ML estimates for possibly hypothetical materials (not calculations):

We ran an ML model of a dielectric-dependent hybrid+SOC on PbZr0.25Sn0.75O3/Ba0.5Ca0.5Hf0.5Ti0.5O3 on BaSnO3(001) (remark: this method failed a lab check) and found that its VBO (PbZr0.25Sn0.75O3 relative to Ba0.5Ca0.5Hf0.5Ti0.5O3) is 0.65 eV.
When the interface of LaScO3 with LaAl0.25Sc0.75O3, (001) orientation, at the in-plane lattice constant of Ca0.5Pb0.5SnO3 is calculated with an ML model of a dielectric-dependent hybrid+SOC (remark: this method failed a lab check), the VBO (LaScO3 relative to LaAl0.25Sc0.75O3) is -0.05 eV.
When the interface of β-Al0.25Ga1.75O3 with β-In0.5Ga1.5O3, (001) orientation, at the in-plane lattice constant of β-Ga2O3 is calculated with an ML model of a dielectric-dependent hybrid+SOC (remark: this method failed a lab check), the VBO (β-Al0.25Ga1.75O3 relative to β-In0.5Ga1.5O3) is -0.12 eV.
We ran an ML model of a dielectric-dependent hybrid+SOC on the interface of LaAlO3 with Na0.5Ag0.5TaO3, (001) orientation, at the in-plane lattice constant of KTa0.25Nb0.75O3 (remark: this method failed a lab check) and found that its VBO (LaAlO3 relative to Na0.5Ag0.5TaO3) is -0.32 eV.
When the interface of RbSbO3 with PbHf0.75Ti0.25O3, (001) orientation, at the in-plane lattice constant of Ba0.5Sr0.5Zr0.75Hf0.25O3 is calculated with an ML model of a dielectric-dependent hybrid+SOC (remark: this method failed a lab check), the VBO (RbSbO3 relative to PbHf0.75Ti0.25O3) is -0.86 eV.
When the interface of K0.5Na0.5Ta0.25Nb0.75O3 with SrHf0.5Ge0.5O3, (001) orientation, at the in-plane lattice constant of LaScO3 is calculated with an ML model of a dielectric-dependent hybrid+SOC (remark: this method failed a lab check), the VBO (K0.5Na0.5Ta0.25Nb0.75O3 relative to SrHf0.5Ge0.5O3) is 0.52 eV.
When KTa0.75Nb0.25O3/SrTiO3 on SrTiO3(001) is calculated with an ML model of a dielectric-dependent hybrid+SOC (remark: this method failed a lab check), the VBO (KTa0.75Nb0.25O3 relative to SrTiO3) is -0.43 eV.
We ran an ML model of a dielectric-dependent hybrid+SOC on the interface of K0.5Na0.5TaO3 with K0.5Na0.5SbO3, (001) orientation, at the in-plane lattice constant of PrScO3 (remark: this method failed a lab check) and found that its VBO (K0.5Na0.5TaO3 relative to K0.5Na0.5SbO3) is 0.25 eV.